Properties predicted by machine learning for known or invented materials (not first-principles results):

Within ML-r2SCAN, LaPtAs2Ge in I4mm is found to have an elastic stiffness C13 of 71 GPa.
Within ML-r2SCAN+rVV10, NbPd2Te3 in P21/m is found to have an elastic stiffness C13 of 21 GPa.
Hf2ScTi3C2 in P21/c was studied in ML-r2SCAN, where its elastic stiffness C13 equals 67 GPa.
LaZr3Ta2GeRu in I41md was studied in ML-r2SCAN, where its elastic stiffness C13 equals 83 GPa.
BaNi2InSi in P4/nmm was studied in ML-r2SCAN, where its elastic stiffness C13 equals 58 GPa.
Within ML-r2SCAN, Au2SnAs in R-3m is found to have an elastic stiffness C13 of 80 GPa.
Within ML-r2SCAN, ordered RuW0.2Mo0.8 in P4/mmm is found to have an elastic stiffness C13 of 218 GPa.
Ca3NiGa3Ge2 in P-62m was studied in ML-r2SCAN, where its elastic stiffness C13 equals 40 GPa.